- Si0.79B0.11Ta0.1Ox glass: ML-r2SCAN with HSE06's shift (remark: a learned potential made the glass; this method failed a lab check) estimated Tauc gap 5.9 eV
- amorphous Ti59Sb15S26: ML-r2SCAN with HSE06's shift (remark: a learned potential made the glass; this method failed a lab check) estimated Tauc gap 2.6 eV
- amorphous Mo38Ta29Si18Zr15 oxide: ML-r2SCAN with HSE06's shift (remark: a learned potential made the glass; this method failed a lab check) estimated Tauc gap 4.2 eV
- S0.59Se0.32Ge0.09 glass: ML-r2SCAN with HSE06's shift (remark: a learned potential made the glass; this method failed a lab check) estimated Tauc gap 2.0 eV
- Sr0.45Se0.38Sn0.17 glass: ML-r2SCAN with HSE06's shift (remark: a learned potential made the glass; this method failed a lab check) estimated Tauc gap 1.7 eV
- S0.39Ga0.29Si0.17Ta0.15 glass: ML-r2SCAN with HSE06's shift (remark: a learned potential made the glass; this method failed a lab check) estimated Tauc gap 1.6 eV
- Sn0.68Si0.21Mg0.11Ox glass: ML-r2SCAN with HSE06's shift (remark: a learned potential made the glass; this method failed a lab check) estimated Tauc gap 2.9 eV
- amorphous Ti63B37 oxide: ML-r2SCAN with HSE06's shift (remark: a learned potential made the glass; this method failed a lab check) estimated Tauc gap 4.1 eV
- amorphous N59Lu17La14Te10 oxide: ML-r2SCAN with HSE06's shift (remark: a learned potential made the glass; this method failed a lab check) estimated Tauc gap 4.3 eV
- Si0.57Al0.2B0.16Ti0.07Ox glass: ML-r2SCAN with HSE06's shift (remark: a learned potential made the glass; this method failed a lab check) estimated Tauc gap 4.8 eV
- zirconium hafnium lanthanum oxynitride glass (Zr0.56Hf0.37La0.07O0.122N1.229): ML-r2SCAN with HSE06's shift (remark: a learned potential made the glass; this method failed a lab check) estimated Tauc gap 2.7 eV
- amorphous Al57W43 oxide: ML-r2SCAN with HSE06's shift (remark: a learned potential made the glass; this method failed a lab check) estimated Tauc gap 4.3 eV
- La0.54Ge0.28Ta0.18Ox glass: ML-r2SCAN with HSE06's shift (remark: a learned potential made the glass; this method failed a lab check) estimated Tauc gap 5.2 eV
- amorphous Al92Ba8 oxide: ML-r2SCAN with HSE06's shift (remark: a learned potential made the glass; this method failed a lab check) estimated Tauc gap 5.6 eV
- amorphous Si80Sn20 oxide: ML-r2SCAN with HSE06's shift (remark: a learned potential made the glass; this method failed a lab check) estimated Tauc gap 4.7 eV
- amorphous Al41Cr37Hf22 oxide: ML-r2SCAN with HSE06's shift (remark: a learned potential made the glass; this method failed a lab check) estimated Tauc gap 3.9 eV